Estimates from a network trained on simulations (not calculations).

ML-HSE06+SOC run on Si/Si0.875Ge0.03125Sn0.09375, strained to Ge (001) (remark: this method failed a lab check) finished: valence band offset (Si relative to Si0.875Ge0.03125Sn0.09375) = -0.1 eV
an ML model of the study of a defect (r²SCAN, against HSE06's band edges) run on monoclinic Cu3In2GaSe6 (C2), Cu-site Co (remark: further charges may be stable) finished: defect formation energy for a midgap Fermi level, minimized over the allowed atomic chemical potentials = 0.1 eV